formula & functional & remark & density ρ [g/cc] \\
\hline
amorphous S-Ge-Sb (24 at.% Ge and 10 at.% Sb, balance S) & ML-r2SCAN+rVV10 & a learned potential made the glass & 2.97 \\